Estimated by a model fitted to DFT

{"formula": "h-BN", "sg": "P63/mmc", "case": "Br on N's site next to Ga on B's site", "xc": "ML-predicted DFT-HSE06", "remark": "shallow levels aren't counted", "ε(−/0) − E_v [eV]": 4.65}
{"formula": "4H-SiC", "sg": "P63mc", "case": "(Li(i)–Cl(i)) defect complex", "xc": "ML-estimated DFT-HSE06", "pairing energy ((Cl(i)-Li(i))⁰ formed from Cl(i)⁻ + Li(i)⁺, positive = bound) [eV]": 1.18}
{"formula": "gallium nitride (GaN)", "case": "(Na(i)–Hf(Ga)) defect complex", "xc": "estimated DFT-HSE06", "pairing energy ((Hf(Ga)-Na(i))²⁺ formed from Hf(Ga)⁺ + Na(i)⁺, positive = bound) [eV]": -0.38}
{"formula": "HfO2", "sg": "Pca21", "case": "vacancy of Hf next to interstitial K", "xc": "ML-DFT-HSE06", "pairing energy ((V(Hf)-K(i))⁺ formed from V(Hf)⁰ + K(i)⁺, positive = bound) [eV]": 1.98}
{"formula": "zinc oxide (ZnO)", "case": "migration of the titanium interstitial, charge state +2", "xc": "surrogate DFT-r2SCAN", "migration barrier [eV]": 1.16}
{"formula": "Si", "case": "(Cu(i)–Cu(i)) defect complex", "xc": "ML-DFT-HSE06", "pairing energy (E_F = E_v + E_g/2, positive = bound) [eV]": -0.19}
{"formula": "α-Al2O3", "case": "(Ni(i)–Ag(Al)) defect complex", "xc": "ML-estimated DFT-HSE06", "pairing energy (neutral pair from neutral constituents, positive = bound) [eV]": 6.2}
{"formula": "HfZrO4", "sg": "Pc", "case": "Cu on Hf's site next to W on Hf's site, an ordered alloy", "xc": "ML-DFT-HSE06", "pairing energy ((Cu(Hf)-W(Hf))²⁺ formed from Cu(Hf)⁰ + W(Hf)²⁺, positive = bound) [eV]": 0.45}
{"formula": "monoclinic Ga2O3", "case": "(N(i)–Na(Ga)) defect complex", "xc": "surrogate DFT-HSE06", "pairing energy ((Na(Ga)-N(i))⁺ formed from Na(Ga)⁻ + N(i)²⁺, positive = bound) [eV]": 1.94}
{"formula": "m-ZrO2", "case": "(Ta(Zr)–Ba(Zr)) defect complex", "xc": "ML-predicted DFT-HSE06", "pairing energy ((Ba(Zr)-Ta(Zr))²⁺ formed from Ba(Zr)⁺ + Ta(Zr)⁺, positive = bound) [eV]": 0.07}